# Estimates from a network trained on simulations for materials that may not exist (not simulated directly)

formula; symmetry; theory; imaginary part of the interband dielectric function at 0.5 eV
Ta₂ZrYGe₂; P4mm, no. 99; ML-DFT (r2SCAN); 27.4
SnTi₄ZrSe₂O₂; P1̄, no. 2; ML-DFT (r2SCAN); 41.6
Nb₅Ti₅As₆; Fmmm, no. 69; ML-DFT (r2SCAN); 82
In₄SiAs₂S; P2/m, no. 10; ML-DFT (r2SCAN); 8.5
OsGa₂In₄Y₃; R3̄m, no. 166; ML-DFT (r2SCAN); 55
CoSb₂Te₅; R3̄m, no. 166; ML-r2SCAN+rVV10; 29.2
PdIr₂Ca₈; Cm, no. 8; ML-DFT (r2SCAN); 58
Hf3RhCu2Au3; P-62m; ML-DFT (r2SCAN); 61
AuMgCo₂; Pmmm, no. 47; ML-DFT (r2SCAN); 49
La₆Ge₂N; P2₁/c, no. 14; ML-DFT (r2SCAN); 44.9
Sc₃W; Pmm2, no. 25; ML-DFT (r2SCAN); 49
Sr2Cu3GaSn4; P-3m1; ML-DFT (r2SCAN); 51